Surrogate-model predictions (not first-principles results):

ML-r2SCAN+rVV10 predicts that InP (110) on top of GeAsSe (001) (remark: this method failed a lab check) has a work of separation of 0.26 J/m². ML-r2SCAN+rVV10 predicts that Hf3Si2 (100) on top of BaNbO3 (110) (remark: this method failed a lab check) has a work of separation of 2.34 J/m².